Neural-network predictions for real and hypothetical materials

We ran ML-r2SCAN with HSE06's shift on amorphous Si-Sr-O (cation ratio Si:Sr = 83:17) (remark: a learned potential made the glass; this method failed a lab check) and found that its estimated Tauc gap is 6.70 eV.
When amorphous P-B-O (cation ratio P:B = 96:4) is calculated with ML-r2SCAN with HSE06's shift (remark: a learned potential made the glass; this method failed a lab check), the estimated Tauc gap is 7.21 eV.
When amorphous As44Ge27S29 is calculated with ML-r2SCAN with HSE06's shift (remark: a learned potential made the glass; this method failed a lab check), the estimated Tauc gap is 1.02 eV.
When amorphous Hf₂₉.₃Al₄.₅Si₂.₃Zr₁.₅O₄₁.₉N₂₀.₆ is calculated with ML-r2SCAN with HSE06's shift (remark: a learned potential made the glass; this method failed a lab check), the estimated Tauc gap is 3.70 eV.
When amorphous Ta57Nb24Si19 oxide is calculated with ML-r2SCAN with HSE06's shift (remark: a learned potential made the glass; this method failed a lab check), the estimated Tauc gap is 4.50 eV.
We ran ML-r2SCAN with HSE06's shift on amorphous Te-Hf-Lu-W-O (cation ratio Te:Hf:Lu:W = 61:27:7:5) (remark: a learned potential made the glass; this method failed a lab check) and found that its estimated Tauc gap is 3.75 eV.
We ran ML-r2SCAN with HSE06's shift on amorphous Si₂₀.₈Al₁₀.₈B₁₀O₂₉.₂N₂₉.₂ (remark: a learned potential made the glass; this method failed a lab check) and found that its estimated Tauc gap is 5.10 eV.
When amorphous Ga-La-Zn-O (cation ratio Ga:La:Zn = 69:26:5) is calculated with ML-r2SCAN with HSE06's shift (remark: a learned potential made the glass; this method failed a lab check), the estimated Tauc gap is 4.16 eV.
We ran ML-r2SCAN with HSE06's shift on amorphous Ge-Te-S (22 at.% Te and 20 at.% S, balance Ge) (remark: a learned potential made the glass; this method failed a lab check) and found that its estimated Tauc gap is 0.42 eV.
We ran ML-r2SCAN with HSE06's shift on amorphous Hf₃₀.₅Y₂.₈Ge₂.₁O₅₄.₉N₉.₇ (remark: a learned potential made the glass; this method failed a lab check) and found that its estimated Tauc gap is 4.13 eV.
When amorphous Ta-Ti-Bi-O (cation ratio Ta:Ti:Bi = 58:33:9) is calculated with ML-r2SCAN with HSE06's shift (remark: a learned potential made the glass; this method failed a lab check), the estimated Tauc gap is 4.22 eV.
We ran ML-r2SCAN with HSE06's shift on amorphous Ti62Nb26Ni12 oxide (remark: a learned potential made the glass; this method failed a lab check) and found that its estimated Tauc gap is 4.00 eV.
When amorphous Ge-B-O (cation ratio Ge:B = 85:15) is calculated with ML-r2SCAN with HSE06's shift (remark: a learned potential made the glass; this method failed a lab check), the estimated Tauc gap is 5.16 eV.
When amorphous Sb-Te-Pb (44 at.% Te and 11 at.% Pb, balance Sb) is calculated with ML-r2SCAN with HSE06's shift (remark: a learned potential made the glass; this method failed a lab check), the estimated Tauc gap is 0.47 eV.
When amorphous Al-Te-Nb-O (cation ratio Al:Te:Nb = 55:28:17) is calculated with ML-r2SCAN with HSE06's shift (remark: a learned potential made the glass; this method failed a lab check), the estimated Tauc gap is 4.08 eV.
We ran ML-r2SCAN with HSE06's shift on amorphous Y-Sr-Zr-La-O (cation ratio Y:Sr:Zr:La = 36:22:22:20) (remark: a learned potential made the glass; this method failed a lab check) and found that its estimated Tauc gap is 5.12 eV.
We ran ML-r2SCAN with HSE06's shift on amorphous Si-Al-W-O (cation ratio Si:Al:W = 46:46:8) (remark: a learned potential made the glass; this method failed a lab check) and found that its estimated Tauc gap is 4.93 eV.
We ran ML-r2SCAN with HSE06's shift on amorphous Te-Sn-Ge (19 at.% Sn and 16 at.% Ge, balance Te) (remark: a learned potential made the glass; this method failed a lab check) and found that its estimated Tauc gap is 0.32 eV.
We ran ML-r2SCAN with HSE06's shift on amorphous Si-Ca-Zr-O (cation ratio Si:Ca:Zr = 66:19:15) (remark: a learned potential made the glass; this method failed a lab check) and found that its estimated Tauc gap is 5.94 eV.
When amorphous Al₄₆.₈O₁₉.₁N₃₄ is calculated with ML-r2SCAN with HSE06's shift (remark: a learned potential made the glass; this method failed a lab check), the estimated Tauc gap is 3.98 eV.
We ran ML-r2SCAN with HSE06's shift on amorphous Si62Zr38 oxide (remark: a learned potential made the glass; this method failed a lab check) and found that its estimated Tauc gap is 5.75 eV.
When amorphous Ge₂SbTe₂ is calculated with ML-r2SCAN with HSE06's shift (remark: a learned potential made the glass; this method failed a lab check), the estimated Tauc gap is 0.34 eV.
We ran ML-r2SCAN with HSE06's shift on amorphous Te-In-S-Si (19 at.% In, 16 at.% S and 6 at.% Si, balance Te) (remark: a learned potential made the glass; this method failed a lab check) and found that its estimated Tauc gap is 0.80 eV.
When amorphous S-Ge-Te (33 at.% Ge and 33 at.% Te, balance S) is calculated with ML-r2SCAN with HSE06's shift (remark: a learned potential made the glass; this method failed a lab check), the estimated Tauc gap is 0.92 eV.
When amorphous S-Ge-Si (26 at.% Ge and 10 at.% Si, balance S) is calculated with ML-r2SCAN with HSE06's shift (remark: a learned potential made the glass; this method failed a lab check), the estimated Tauc gap is 2.21 eV.
We ran ML-r2SCAN with HSE06's shift on amorphous In-Sn-W-Si-O (cation ratio In:Sn:W:Si = 71:19:7:3) (remark: a learned potential made the glass; this method failed a lab check) and found that its estimated Tauc gap is 2.66 eV.
We ran ML-r2SCAN with HSE06's shift on amorphous Hf-B-O (cation ratio Hf:B = 92:8) (remark: a learned potential made the glass; this method failed a lab check) and found that its estimated Tauc gap is 5.50 eV.
We ran ML-r2SCAN with HSE06's shift on non-crystalline Si0.52Hf0.28Y0.2O1.71N0.13 (remark: a learned potential made the glass; this method failed a lab check) and found that its estimated Tauc gap is 5.35 eV.
We ran ML-r2SCAN with HSE06's shift on amorphous Al89Ni11 oxide (remark: a learned potential made the glass; this method failed a lab check) and found that its estimated Tauc gap is 4.80 eV.
When amorphous As-Sn-In (47 at.% Sn and 6 at.% In, balance As) is calculated with ML-r2SCAN with HSE06's shift (remark: a learned potential made the glass; this method failed a lab check), the estimated Tauc gap is 0.33 eV.
When amorphous S-Na (16 at.% Na, balance S) is calculated with ML-r2SCAN with HSE06's shift (remark: a learned potential made the glass; this method failed a lab check), the estimated Tauc gap is 2.37 eV.
When amorphous Si₁₄.₈Hf₁₂.₆Al₉.₆O₅₀.₄N₁₂.₆ is calculated with ML-r2SCAN with HSE06's shift (remark: a learned potential made the glass; this method failed a lab check), the estimated Tauc gap is 4.67 eV.